ML-r2SCAN meta-GGA predicts that the (171) surface plane of Ni11Ir3 intermetallic [Amm2] has a surface energy of 2.25 J/m².

ML-r2SCAN meta-GGA gives the strontium yttrium molybdenum carbide Sr2YMo15C20 [P1] a bulk modulus of 235 GPa.

ML-HSE06 hybrid DFT gives BaSrYSbO6 [P222] an electronic permittivity of 3.67.

ML-r2SCAN+rVV10 with HSE06 band edges gives the titanium(10-10)/tin monoxide (001) contact (remark: this method failed a lab check) an electron barrier of -0.02 eV.